Machine-learning estimates, not calculations

crystal, method, remark, work of separation [J/m²]
trigonal nickel ditelluride (0001)/cubic rubidium chloride (100) junction, ML-r²SCAN+rVV10, this method failed a lab check: work of separation, 0.23
monoclinic tricalcium tungstate (001)/orthorhombic InGaN2(100) [wurtzite (11-20)] junction, ML-r²SCAN+rVV10, -, 2.3
copper(111) deposited on Ti-terminated Ti2GaC(0001), ML-r²SCAN+rVV10, "this method has passed no lab check, and failed one on pairs that react", 4.17
orthorhombic nickel monoboride (010)/hexagonal AuSn(10-10) junction, ML-r²SCAN+rVV10, -, 1.61
orthorhombic trinickel boride (001)/tetragonal niobium tetratelluride (100) junction, ML-r²SCAN+rVV10, -, 1.71
tetragonal bismuth oxyselenide (101)/monoclinic zirconium molybdate (20-1) junction, ML-r²SCAN+rVV10, -, 0.63
cubic LaPd3(100)/tetragonal V3B2(201) junction, ML-r²SCAN+rVV10, -, 3.88
I41/a BaWO4(001) on Pm-3m ScF3(100), ML-r²SCAN+rVV10, -, 1.19